# Neural-network predictions for real and hypothetical materials (not first-principles results)

amorphous GaSbSe (atomic ratio Ga:Sb:Se = 39:20:41) | ML-r²SCAN+D3 (remark: a learned potential made the glass) | formation energy -0.4 eV/atom
ErS/c-BN (001) contact | ML-r²SCAN with HSE06 band edges (remark: this method failed a lab check; 4f levels left out) | electron barrier 3.3 eV
rhodium containing dissolved tin at 450 kelvin | ML-DFT-r2SCAN | free energy of segregation to grain boundaries -0.6 eV
BaO-terminated BaTiO$_3$ (001)–CoAl (110) interface | ML-r²SCAN+rVV10 (remark: this method failed a lab check) | work of separation 0.7 J/m²
trigonal BaMg$_2$Sb$_2$ (10$\bar{1}$1) on top of rhombohedral Al$_2$O$_3$ (01$\bar{1}$2) | ML-r²SCAN+rVV10 with HSE06 band edges | valence offset (film less substrate) 4.4 eV
amorphous SiO$_2$–HfO$_2$ dielectric stack incorporating a layer of Pm–Tc–O with cation fractions of 75% Pm and 25% Tc | ML-DFT-r2SCAN (remark: a learned potential made the glass; this method failed a lab check; the HfO2 is largely crystalline) | threshold shift -0.45 V
CaIn$_2$SnP$_4$ [#31] | ML-r²SCAN+rVV10 | bulk modulus 59 GPa
corundum-structured In$_2$O$_3$ (0001)–Ta (110) interface | ML-r²SCAN+rVV10 with HSE06 band edges | electron barrier -0.7 eV
KCu$_2$Ni$_2$S$_3$ [#99] | ML-DFT-r2SCAN | shear modulus 26 GPa
CsNaMg3O4 [Cm] | ML-DFT-HSE06 | predicted band gap 4.5 eV
HfRhAs [F-43m], (100) surface | ML-DFT-r2SCAN | surface energy 1.9 J/m²
tetragonal InGaSb$_2$ (100) [zincblende (110)] on top of cubic GaP (110) | ML-r²SCAN+rVV10 with HSE06 band edges | valence offset (film less substrate) 0.8 eV